# Neural-network predictions for possibly hypothetical materials (not first-principles results)

With ML-r2SCAN+rVV10, we obtain for amorphous Bi42In20S22Te16 (remark: a learned potential made the glass) a mass per unit volume of 6.51 g/cm3.
With ML-r2SCAN, we obtain for amorphous Ni60La36Ti4 alloy (remark: a learned potential made the glass) a mass per unit volume of 7.43 g/cm3.
With ML-r2SCAN, we obtain for amorphous Ca72Ni18Ga10 alloy (remark: a learned potential made the glass) a mass per unit volume of 2.33 g/cm3.
With ML-r2SCAN+rVV10, we obtain for a-Al2O3-TiO2-P2O5 (molar ratio 52.1:34.7:13.2) (remark: a learned potential made the glass) a mass per unit volume of 3.17 g/cm3.
With ML-r2SCAN, we obtain for amorphous Ta58B24Ge9Te9 (remark: a learned potential made the glass) a mass per unit volume of 13.16 g/cm3.
With ML-r2SCAN, we obtain for amorphous Fe68Ni15P17 (remark: a learned potential made the glass) a mass per unit volume of 7.38 g/cm3.
With ML-r2SCAN, we obtain for amorphous Fe64B27Ta9 alloy (remark: a learned potential made the glass) a mass per unit volume of 8.66 g/cm3.
With ML-r2SCAN, we obtain for amorphous Ni54B31Al15 alloy (remark: a learned potential made the glass) a mass per unit volume of 6.83 g/cm3.
Calculations on amorphous Ti59B29Hf12 alloy with ML-r2SCAN (remark: a learned potential made the glass) yield a mass per unit volume of 6.09 g/cm3.
Calculations on amorphous P46Ge22Se32 with ML-r2SCAN+rVV10 (remark: a learned potential made the glass) yield a mass per unit volume of 3.73 g/cm3.
With ML-r2SCAN+rVV10, we obtain for a-Al2O3-Y2O3-WO3 (molar ratio 58.7:24.8:16.5) (remark: a learned potential made the glass) a mass per unit volume of 4.34 g/cm3.
Calculations on a-In2O3-TeO2 (molar ratio 86.9:13.1) with ML-r2SCAN+rVV10 (remark: a learned potential made the glass) yield a mass per unit volume of 6.79 g/cm3.
Calculations on amorphous Fe52Ga33P15 alloy with ML-r2SCAN (remark: a learned potential made the glass) yield a mass per unit volume of 7.25 g/cm3.
Calculations on a-Si50Zr32Ti11Ta7 with ML-r2SCAN (remark: a learned potential made the glass) yield a mass per unit volume of 5.94 g/cm3.
Calculations on amorphous In68Sb25Te7 oxide with ML-r2SCAN+rVV10 (remark: a learned potential made the glass) yield a mass per unit volume of 6.57 g/cm3.
With ML-r2SCAN+rVV10, we obtain for a-Ta2O5-ZnO-HfO2-In2O3 (molar ratio 25.5:44.3:21.5:8.7) (remark: a learned potential made the glass) a mass per unit volume of 7.61 g/cm3.
Calculations on a-SiO2-Ga2O3 (molar ratio 68.4:31.6) with ML-r2SCAN+rVV10 (remark: a learned potential made the glass) yield a mass per unit volume of 3.30 g/cm3.
Calculations on a-HfO2-ZrO2-Ta2O5 (molar ratio 46.7:42.2:11.1) with ML-r2SCAN+rVV10 (remark: a learned potential made the glass) yield a mass per unit volume of 7.72 g/cm3.
Calculations on amorphous Ti76La24 oxide with ML-r2SCAN+rVV10 (remark: a learned potential made the glass) yield a mass per unit volume of 4.65 g/cm3.
With ML-r2SCAN+rVV10, we obtain for a-Te40Se38Ge22 (remark: a learned potential made the glass) a mass per unit volume of 4.84 g/cm3.
With ML-r2SCAN, we obtain for amorphous Zr39B35Ni15Cu11 alloy (remark: a learned potential made the glass) a mass per unit volume of 6.67 g/cm3.
With ML-r2SCAN+rVV10, we obtain for amorphous Si63Sc16Zr14Y7 oxynitride with 13% N (remark: a learned potential made the glass) a mass per unit volume of 3.29 g/cm3.
With ML-r2SCAN+rVV10, we obtain for a-As61Se39 (remark: a learned potential made the glass) a mass per unit volume of 4.51 g/cm3.
With ML-r2SCAN, we obtain for amorphous Ti70Al24P6 (remark: a learned potential made the glass) a mass per unit volume of 4.18 g/cm3.